Machine-learning estimates, not calculations

| compound | symmetry | system | functional | result |
|---|---|---|---|---|
| sapphire (aluminium oxide) | - | beryllium–oxygen complex (Be_Al–O_i) | ML-estimated HSE06 hybrid DFT | binding energy (p-type limit, EF = Ev, energy released on pairing) 0.75 eV |
| InGaZnO4 | P2/m | Cd on Ga's site next to Ta on Zn's site, an ordered alloy | ML-estimated HSE06 hybrid DFT | binding energy (Cd_Ga⁻ + Ta_Zn³⁺ ⇌ (Cd_Ga-Ta_Zn)²⁺, energy released on pairing) 1.11 eV |